# Approximate values from a learned model for real and hypothetical materials (not calculations)

With ML-r2SCAN meta-GGA, we obtain for amorphous SiO2/HfO2 with an oxide layer of 50% La and 50% Eu (remark: a learned potential made the glass; this method failed a lab check; the HfO2 is largely crystalline) a V_th shift of -0.540 V.